Source of all values: a machine-learned model estimating the named method's output, not calculations or measurements. Some random noise has been added.

In surrogate r2SCAN, the work of separation after relaxation associated with a layer of W(110) on a substrate of ZrO2(110) (polar orthorhombic hafnia structure) with an amount of Cl equivalent to 0.91 ML sandwiched between them (remark: not checked against measurements) is 0.66 J/m2.
For reference, the surrogate HSE06 neutral-state binding energy for Cl substituting for O as a nearest neighbour of one Ni atom in an interstitial position in bixbyite In2O3 is about -0.34 eV.
For one Li atom in an interstitial position as a nearest neighbour of a single Ti interstitial in quartz-type GeO2, the surrogate HSE06 defect-pair binding energy (all species neutral, positive for attraction) is 0.80 eV.
Entry for a defect pair in bulk 2H-WS2 with substitutional F on the S site next to Ru at an interstitial site: surrogate HSE06 complex binding energy (sum of the two neutral formation energies minus that of the neutral pair) = 0.6 eV.
For the pair dissociation energy (energy needed to split the neutral pair into isolated neutral defects) for an interstitial Ag atom and the Na interstitial side by side in GaP (F-43m), the surrogate HSE06 value is 0.91 eV.
If surrogate r2SCAN is used for one Co atom in an interstitial position at the interface that Si(110) forms with TiPt8 (remark: an idealized interface), the resulting interface segregation energy (lowest-energy interface site minus semiconductor bulk site) is about -2.0 eV.
Our surrogate r2SCAN estimate of the interface segregation energy (referenced to the dopant inside the semiconductor, negative if the best interface site attracts it) for Be substituting for Ge placed at the RhSi (FeSi type)-on-Ge(001) interface (remark: an idealized interface) is -0.9 eV.
For the nearest-neighbour configuration of a single Ni atom replacing Si and a vacancy on the C sublattice in 4H-SiC (remark: all defects neutral), the surrogate HSE06 pairwise binding energy is about 3.97 eV.
The value we adopt for the surrogate HSE06 binding energy (energy released when two neutral defects form a neutral pair) of the Mg_Y substitutional defect and N on the O sublattice in adjacent positions in the bixbyite Y2O3 lattice is 0.6 eV.
For the first-neighbour pair formed by one Na atom in an interstitial position and Ga substituting for Si in Si (Fd-3m), the surrogate HSE06 binding energy (energy released when two neutral defects form a neutral pair) is 1.7 eV.
Estimated trap binding energy (last interstitial only, all species neutral, positive if trapped) for Pd at an interstitial site held at the SbV complex in germanium (surrogate HSE06): 2.7 eV.
Surrogate r2SCAN puts the bulk-to-interface transfer energy (dopant energy at the best interface site minus that in the semiconductor) for Sn occupying one Si site at an interface site in the Cr3Si (A15)/Si(110) stack (remark: an idealized interface) at 0.05 eV.
At the surrogate HSE06 level, the neutral complex binding energy for SiGe, ordered as zinc blende (the real alloy is random) with Mn on the Ge sublattice sitting right next to the Cu interstitial is 2.0 eV.
This section concerns one Cu atom in place of a host Si atom next to vanadium substituting for Si in SiGe, ordered as zinc blende (the real alloy is random), whose defect-pair binding energy (all species neutral, positive for attraction) in surrogate HSE06 is 1.3 eV.
